Estimates from a network trained on simulations (not first-principles results)

- CaSeO3 (space group P21/c): ML-DD-RSH-CAM with spin-orbit coupling predicted electronic band gap 7.64 eV